Properties predicted by machine learning for materials that may not exist

Calculations on the AlₓGa₁₋ₓP (x = 0.1875)/Zn₀.₈₁₂₅Mg₀.₁₈₇₅S₀.₂₅Se₀.₇₅ heterojunction, pseudomorphic on AlAs₀.₃₇₅P₀.₆₂₅(001) with ML-HSE06+SOC (remark: this method failed a lab check) yield an E_c(Zn₀.₈₁₂₅Mg₀.₁₈₇₅S₀.₂₅Se₀.₇₅) - E_c(Al₀.₁₈₇₅Ga₀.₈₁₂₅P) of 0.00 eV.

With ML-HSE06+SOC, we obtain for the In₀.₁₂₅Ga₀.₈₇₅As₀.₁₈₇₅Sb₀.₈₁₂₅/MgSe₁₋ₓTeₓ (x = 0.1875) heterojunction, pseudomorphic on InAs(001) (remark: this method failed a lab check) an E_c(MgSe₀.₈₁₂₅Te₀.₁₈₇₅) - E_c(In₀.₁₂₅Ga₀.₈₇₅As₀.₁₈₇₅Sb₀.₈₁₂₅) of 0.63 eV.

With ML-HSE06+SOC, we obtain for the HgₓZn₁₋ₓTe (x = 0.6875)/AlAs₁₋ₓSbₓ (x = 0.3125) heterojunction, pseudomorphic on ZnSe(001) (remark: this method failed a lab check) an E_c(AlAs₀.₆₈₇₅Sb₀.₃₁₂₅) - E_c(Hg₀.₆₈₇₅Zn₀.₃₁₂₅Te) of 0.53 eV.

With ML-HSE06+SOC, we obtain for Si0.21875Ge0.78125/Si0.875Ge0.125 on Si0.75Ge0.25(001) (remark: this method failed a lab check) an E_c(Si₀.₈₇₅Ge₀.₁₂₅) - E_c(Si₀.₂₁₈₇₅Ge₀.₇₈₁₂₅) of -0.34 eV.

Calculations on the ZnₓCd₁₋ₓTe (x = 0.3125)/GaAs₁₋ₓSbₓ (x = 0.5) heterojunction, pseudomorphic on CdS₀.₁₈₇₅Te₀.₈₁₂₅(001) with ML-HSE06+SOC (remark: this method failed a lab check) yield an E_c(GaAs₀.₅Sb₀.₅) - E_c(Zn₀.₃₁₂₅Cd₀.₆₈₇₅Te) of -0.78 eV.

Calculations on the InₓGa₁₋ₓAs (x = 0.625)/Al₀.₂₅Ga₀.₇₅As₀.₂₅Sb₀.₇₅ heterojunction, pseudomorphic on InP(001) with ML-HSE06+SOC (remark: this method failed a lab check) yield an E_c(Al₀.₂₅Ga₀.₇₅As₀.₂₅Sb₀.₇₅) - E_c(In₀.₆₂₅Ga₀.₃₇₅As) of 0.94 eV.

Calculations on In0.1875Al0.8125As/In0.1875Al0.8125P on GaAs(110) with ML-HSE06+SOC (remark: this method failed a lab check) yield an E_c(In₀.₁₈₇₅Al₀.₈₁₂₅P) - E_c(In₀.₁₈₇₅Al₀.₈₁₂₅As) of -0.14 eV.

With ML-HSE06+SOC, we obtain for the HgₓMg₁₋ₓS (x = 0.3125)/Si₁₋ₓSnₓ (x = 0.0625) heterojunction, pseudomorphic on Si₀.₁₈₇₅Ge₀.₈₁₂₅(001) (remark: this method failed a lab check) an E_c(Si₀.₉₃₇₅Sn₀.₀₆₂₅) - E_c(Hg₀.₃₁₂₅Mg₀.₆₈₇₅S) of -0.09 eV.

Calculations on the InₓGa₁₋ₓAs (x = 0.5625)/InₓAl₁₋ₓAs (x = 0.875) heterojunction, pseudomorphic on In₀.₅Al₀.₅As(001) with ML-HSE06+SOC (remark: this method failed a lab check) yield an E_c(In₀.₈₇₅Al₀.₁₂₅As) - E_c(In₀.₅₆₂₅Ga₀.₄₃₇₅As) of 0.03 eV.

Calculations on AlAs0.8125Sb0.1875/InP on ZnTe(110) with ML-HSE06+SOC (remark: this method failed a lab check) yield an E_c(InP) - E_c(AlAs₀.₈₁₂₅Sb₀.₁₈₇₅) of -0.60 eV.

Calculations on the InₓGa₁₋ₓSb (x = 0.25)/GaAs₁₋ₓSbₓ (x = 0.9375) heterojunction, pseudomorphic on GaP₀.₁₂₅Sb₀.₈₇₅(001) with ML-HSE06+SOC (remark: this method failed a lab check) yield an E_c(GaAs₀.₀₆₂₅Sb₀.₉₃₇₅) - E_c(In₀.₂₅Ga₀.₇₅Sb) of 0.03 eV.

Calculations on the InₓGa₁₋ₓN (x = 0.25)/Mg₀.₃₁₂₅Cd₀.₀₆₂₅Zn₀.₆₂₅O heterojunction, pseudomorphic on Mg₀.₁₂₅Zn₀.₈₇₅O(10−10) with ML-HSE06+SOC (remark: this method failed a lab check) yield an E_c(Mg₀.₃₁₂₅Cd₀.₀₆₂₅Zn₀.₆₂₅O) - E_c(In₀.₂₅Ga₀.₇₅N) of 0.49 eV.

Calculations on Zn0.5Cd0.25Mg0.25S0.6875Se0.3125/Si0.84375Ge0.15625 on Si0.59375Ge0.40625(001) with ML-HSE06+SOC (remark: this method failed a lab check) yield an E_c(Si₀.₈₄₃₇₅Ge₀.₁₅₆₂₅) - E_c(Zn₀.₅Cd₀.₂₅Mg₀.₂₅S₀.₆₈₇₅Se₀.₃₁₂₅) of -0.23 eV.

Calculations on the InₓAl₁₋ₓAs (x = 0.875)/aluminum arsenide heterojunction, pseudomorphic on InP(001) with ML-HSE06+SOC (remark: this method failed a lab check) yield an E_c(AlAs) - E_c(In₀.₈₇₅Al₀.₁₂₅As) of 0.62 eV.

With ML-HSE06+SOC, we obtain for the In₀.₁₈₇₅Ga₀.₈₁₂₅P₀.₆₂₅Sb₀.₃₇₅/germanium heterojunction, pseudomorphic on Si(110) (remark: this method failed a lab check) an E_c(Ge) - E_c(In₀.₁₈₇₅Ga₀.₈₁₂₅P₀.₆₂₅Sb₀.₃₇₅) of 0.04 eV.

With ML-HSE06+SOC, we obtain for the In₀.₈₁₂₅Al₀.₁₈₇₅As₀.₈₁₂₅Sb₀.₁₈₇₅/In₀.₇₅Al₀.₁₈₇₅Ga₀.₀₆₂₅As heterojunction, pseudomorphic on GaAs(001) (remark: this method failed a lab check) an E_c(In₀.₇₅Al₀.₁₈₇₅Ga₀.₀₆₂₅As) - E_c(In₀.₈₁₂₅Al₀.₁₈₇₅As₀.₈₁₂₅Sb₀.₁₈₇₅) of 0.00 eV.